Crystal; Symmetry; Functional; Elastic constant C11 [GPa]
Ti2MoTe4; C2/m; ML-DFT-r2SCAN; 105
Ir2La8Ge; C2/m; ML-DFT-r2SCAN; 56
AgMn4Se8; I-4m2; ML-DFT-r2SCAN; 71
HfNb2V9; R-3m; ML-DFT-r2SCAN; 213
ZrZn4GaIr7Ru5; P6/mmm; ML-DFT-r2SCAN; 425
LaCuAgGa2; I-4m2; ML-DFT-r2SCAN; 137
MnAl7Zn5CoSn4; P1; ML-DFT-r2SCAN; 131
GeSc6Zr; P-6m2; ML-DFT-r2SCAN; 112
Ca2LaIrO6; P21/c; ML-DFT-r2SCAN; 188
Pd9PSn2; Pmmm; ML-DFT-r2SCAN; 227
Ca3La4Y2Mg2Zn4; Cmcm; ML-DFT-r2SCAN; 63
BiTeAsPSe2; C2/m; ML-r2SCAN+rVV10; 48